Estimated by a model fitted to DFT

Formula	Symmetry	Case	Method	Remark	Trap level E_t − E_v (−1/−2) [eV]
monoclinic HfO2	P21/c, No. 14	antisite O on the Hf sublattice neighboring the Li interstitial	ML-estimated HSE06	shallow levels aren't counted	3.94